Learned estimates of DFT results

ML-DFT-r2SCAN run on amorphous Ir80B13Fe7 (remark: a learned potential made the glass) finished: energy of formation = 0.05 eV atom⁻¹
ML-r2SCAN+rVV10 run on amorphous Si62Zr31Y7 oxide (remark: a learned potential made the glass) finished: energy of formation = -3.21 eV atom⁻¹
ML-r2SCAN+rVV10 run on amorphous C97H3 (2.745 g/cc) (remark: a learned potential made the glass) finished: energy of formation = 0.57 eV atom⁻¹
ML-DFT-r2SCAN run on amorphous Ni56Si17Co27 (remark: a learned potential made the glass) finished: energy of formation = -0.12 eV atom⁻¹
ML-r2SCAN+rVV10 run on amorphous As6Sn5O89 (remark: a learned potential made the glass) finished: energy of formation = -1.47 eV atom⁻¹
ML-DFT-r2SCAN run on amorphous W43Mo28Ni12Si17 (remark: a learned potential made the glass) finished: energy of formation = 0.12 eV atom⁻¹
ML-r2SCAN+rVV10 run on amorphous Ge40Ga13Se34La13 (remark: a learned potential made the glass) finished: energy of formation = -0.50 eV atom⁻¹
ML-r2SCAN+rVV10 run on amorphous 94Ta2O5–6Sc2O3 (mol%) (remark: a learned potential made the glass) finished: energy of formation = -3.07 eV atom⁻¹